Machine-learning estimates for known or invented materials (not first-principles results)

According to ML-r2SCAN, Mg6Ti2VCr3Ga12 (P-4m2, no. 115) has an ε2^inter(0.5 eV) of 56.
According to ML-r2SCAN, Zn9In2GaAg3 (Amm2, no. 38) has an ε2^inter(0.5 eV) of 162.
At the ML-r2SCAN level, NbRuZn (I4mm) shows an ε2^inter(0.5 eV) of 22.9.
At the ML-r2SCAN level, SrScIn2 (P4/mmm, no. 123) shows an ε2^inter(0.5 eV) of 29.4.
According to ML-r2SCAN, La2BiPdSi2O2 (P-4m2, no. 115) has an ε2^inter(0.5 eV) of 11.7.
At the ML-r2SCAN level, AcHf2 (P63/mmc, no. 194) shows an ε2^inter(0.5 eV) of 64.
According to ML-r2SCAN, Ti5WC6 (C2/m, no. 12) has an ε2^inter(0.5 eV) of 29.4.
At the ML-r2SCAN level, La5ZnGe2 (I4/mcm) shows an ε2^inter(0.5 eV) of 73.
At the ML-r2SCAN level, Ca2La3Zn6Ga3Au5 (C2/m, no. 12) shows an ε2^inter(0.5 eV) of 93.
According to ML-r2SCAN, Ba6Mg6Ga4Pt5Au9 (P21/m, no. 11) has an ε2^inter(0.5 eV) of 83.
According to ML-r2SCAN, ZrCu4Ga4 (P42/nmc) has an ε2^inter(0.5 eV) of 69.
At the ML-r2SCAN level, Sc2WNiOs4B2 (P1, no. 1) shows an ε2^inter(0.5 eV) of 28.2.